According to ML-DFT-HSE06, the (111) surface of EuBiO4 [C2/c] (from the bulk band edges) has an ionization energy of 7.59 eV.
At the ML-DFT-HSE06 level, an orthorhombic CuKPaS3(112) slab [No. 63] (from the bulk band edges) shows an ionization energy of 4.85 eV.